Machine-learning estimates, not calculations

We ran ML-predicted r²SCAN+rVV10 on NaH (100) [Fm3̄m] on a LaNbO₄ (110) [C2/c] substrate and found that its work of separation is 0.72 J/m².
When CaO (100) [Fm3̄m] on an InSe (0001) [P6₃/mmc] substrate is calculated with ML-predicted r²SCAN+rVV10, the work of separation is 0.36 J/m².
When Pm-3m TiIr3(110) on Im-3m W(111) is calculated with ML-predicted r²SCAN+rVV10, the work of separation is 6.52 J/m².
We ran ML-predicted r²SCAN+rVV10 on ZrSiS (001) [P4/nmm] on a PaAs (100) [Fm3̄m] substrate and found that its work of separation is 1.14 J/m².
We ran ML-predicted r²SCAN+rVV10 on La (0001) [P6₃/mmc] on a Ru₅Si₃ (010) [Pbam] substrate and found that its work of separation is 3.58 J/m².
We ran ML-predicted r²SCAN+rVV10 on CoAl₂O₄ (110) [Fd3̄m] on a BeTe (110) [F4̄3m] substrate and found that its work of separation is 1.62 J/m².
We ran ML-predicted r²SCAN+rVV10 on Ag₂F (011̄1) [P3̄m1] on a Bi (0001) [R3̄m] substrate and found that its work of separation is 0.73 J/m².
We ran ML-predicted r²SCAN+rVV10 on CoSn₂ (100) [I4/mcm] on a SnO (001) [P4/nmm] substrate (remark: this method failed a lab check: work of separation) and found that its work of separation is 0.44 J/m².
We ran ML-predicted r²SCAN+rVV10 on SiTe₂ (0001) [P3̄m1] on a TaP (001) [I4₁md] substrate and found that its work of separation is 3.47 J/m².
We ran ML-predicted r²SCAN+rVV10 on Na (110) [Im3̄m] on a Mn₅Ge₃ (101̄0) [P6₃/mcm] substrate and found that its work of separation is 1.17 J/m².
We ran ML-predicted r²SCAN+rVV10 on Fm-3m Th(100) on Pmc21 AlGaN2(010) [wurtzite (10-10)] (remark: this method failed a lab check: work of separation) and found that its work of separation is 2.43 J/m².
We ran ML-predicted r²SCAN+rVV10 on I4/mmm Mn2Au(001) on P63mc ZnO(0001)B (remark: this method failed a lab check: work of separation) and found that its work of separation is 2.61 J/m².